{"formula": "MgNa2Te2", "sg": "Ibam", "xc": "ML-r2SCAN with spin–orbit coupling", "VB spin-splitting coefficient α [eV Å]": 0.0000}
{"formula": "Br6CsHgSc", "sg": "P312", "xc": "ML-r2SCAN with spin–orbit coupling", "VB spin-splitting coefficient α [eV Å]": 0.1855}